Crystal & Theory & VBO (film relative to the substrate) [eV] \\
\hline
MnTiO₃(01-12) (R-3) on a PbS(100) (Fm-3m) substrate & ML-r2SCAN+rVV10 with HSE06 band edges & -1.27 \\
P61 In2Se3(10-10) on P-4m2 InGaP2(100) [zincblende (110)] & ML-r2SCAN+rVV10 with HSE06 band edges & -0.59 \\
Y₂SiO₅(20-1) (C2/c) on a CsPbBr₃(010) (Pnma) substrate & ML-r2SCAN+rVV10 with HSE06 band edges & -2.39 \\
Pa-3 ZnSe2(110) on R3m CsGeI3(11-20) & ML-r2SCAN+rVV10 with HSE06 band edges & -0.16 \\